Neural-network predictions (not first-principles results)

In₃Ni gate on a-ZrO₂, with 4.5 O/nm² at the interface; ML-r2SCAN meta-GGA (remark: a learned potential made the glass; this method failed a lab check); gate electrode EWF: 4.63 eV
Tc₃Ru gate on a-ZrO₂; ML-r2SCAN meta-GGA (remark: a learned potential made the glass; this method failed a lab check); gate electrode EWF: 4.28 eV
largely disordered BaLa gate on a-HfO₂; ML-r2SCAN meta-GGA (remark: a learned potential made the glass; this method failed a lab check); gate electrode EWF: 3.26 eV
Sc₃Pd gate on a-HfO₂; ML-r2SCAN meta-GGA (remark: a learned potential made the glass; this method failed a lab check); gate electrode EWF: 3.33 eV
Mn₃In gate on a-HfO₂, with 7 O/nm² at the interface; ML-r2SCAN meta-GGA (remark: a learned potential made the glass; this method failed a lab check); gate electrode EWF: 4.64 eV
largely disordered Zr₃Rh gate on a-HfO₂, with 4.5 O/nm² at the interface; ML-r2SCAN meta-GGA (remark: a learned potential made the glass; this method failed a lab check); gate electrode EWF: 3.58 eV
NiSb on amorphous HfSiO4; ML-r2SCAN meta-GGA (remark: a learned potential made the glass; this method failed a lab check); gate electrode EWF: 4.89 eV
Hf₃Ir gate on a-HfSiO₄; ML-r2SCAN meta-GGA (remark: a learned potential made the glass; this method failed a lab check); gate electrode EWF: 3.90 eV
crystalline Nb3AlN4 on amorphous HfO2; ML-r2SCAN meta-GGA (remark: a learned potential made the glass; this method failed a lab check); gate electrode EWF: 4.03 eV
crystalline Rh on amorphous Al2O3; ML-r2SCAN meta-GGA (remark: a learned potential made the glass; this method failed a lab check); gate electrode EWF: 5.10 eV
Bi3Co on amorphous ZrO2 with 7 O/nm² between them; ML-r2SCAN meta-GGA (remark: a learned potential made the glass; this method failed a lab check); gate electrode EWF: 4.92 eV
Pt₃Ni gate on a-HfSiO₄; ML-r2SCAN meta-GGA (remark: a learned potential made the glass; this method failed a lab check); gate electrode EWF: 5.30 eV
crystalline Pt₃Nb gate on a-HfO₂; ML-r2SCAN meta-GGA (remark: a learned potential made the glass; this method failed a lab check); gate electrode EWF: 4.68 eV
largely disordered Pb₃Zr gate on a-Al₂O₃; ML-r2SCAN meta-GGA (remark: a learned potential made the glass; this method failed a lab check); gate electrode EWF: 3.92 eV
Ru₃Ir gate on a-ZrO₂, with 2 O/nm² at the interface; ML-r2SCAN meta-GGA (remark: a learned potential made the glass; this method failed a lab check); gate electrode EWF: 4.76 eV
largely disordered BeW on amorphous HfSiO4 with 7 O/nm² between them; ML-r2SCAN meta-GGA (remark: a learned potential made the glass; this method failed a lab check); gate electrode EWF: 4.64 eV
TaY gate on a-ZrO₂; ML-r2SCAN meta-GGA (remark: a learned potential made the glass; this method failed a lab check); gate electrode EWF: 3.57 eV
largely disordered Al₃Ru gate on a-HfO₂; ML-r2SCAN meta-GGA (remark: a learned potential made the glass; this method failed a lab check); gate electrode EWF: 3.50 eV
largely disordered BaLa gate on a-ZrO₂, with 2 O/nm² at the interface; ML-r2SCAN meta-GGA (remark: a learned potential made the glass; this method failed a lab check); gate electrode EWF: 3.45 eV
Y3Pt on amorphous HfO2; ML-r2SCAN meta-GGA (remark: a learned potential made the glass; this method failed a lab check); gate electrode EWF: 3.28 eV
Ni₃Nb gate on a-Al₂O₃, with 4.5 O/nm² at the interface; ML-r2SCAN meta-GGA (remark: a learned potential made the glass; this method failed a lab check); gate electrode EWF: 4.81 eV
MoAu on amorphous HfSiO4; ML-r2SCAN meta-GGA (remark: a learned potential made the glass; this method failed a lab check); gate electrode EWF: 4.61 eV
crystalline Zr₃HfC₄ gate on a-HfSiO₄; ML-r2SCAN meta-GGA (remark: a learned potential made the glass; this method failed a lab check); gate electrode EWF: 4.73 eV
largely disordered NiSi on amorphous HfO2 with 7 O/nm² between them; ML-r2SCAN meta-GGA (remark: a learned potential made the glass; this method failed a lab check); gate electrode EWF: 4.17 eV
Ti₃Be gate on a-Al₂O₃, with 4.5 O/nm² at the interface; ML-r2SCAN meta-GGA (remark: a learned potential made the glass; this method failed a lab check); gate electrode EWF: 3.72 eV
Co3Cr on amorphous ZrO2; ML-r2SCAN meta-GGA (remark: a learned potential made the glass; this method failed a lab check); gate electrode EWF: 4.33 eV
W₃Nb gate on a-HfSiO₄; ML-r2SCAN meta-GGA (remark: a learned potential made the glass; this method failed a lab check); gate electrode EWF: 4.14 eV
crystalline Hf₃WC₄ gate on a-HfSiO₄, with 4.5 O/nm² at the interface; ML-r2SCAN meta-GGA (remark: a learned potential made the glass; this method failed a lab check); gate electrode EWF: 4.03 eV
BaGa on amorphous Al2O3; ML-r2SCAN meta-GGA (remark: a learned potential made the glass; this method failed a lab check); gate electrode EWF: 3.24 eV
Ir₃Zn gate on a-ZrO₂; ML-r2SCAN meta-GGA (remark: a learned potential made the glass; this method failed a lab check); gate electrode EWF: 4.53 eV
Ta₃Ru gate on a-ZrO₂; ML-r2SCAN meta-GGA (remark: a learned potential made the glass; this method failed a lab check); gate electrode EWF: 3.96 eV
crystalline Hf3TiC4 on amorphous HfO2 with 2 O/nm² between them; ML-r2SCAN meta-GGA (remark: a learned potential made the glass; this method failed a lab check); gate electrode EWF: 3.65 eV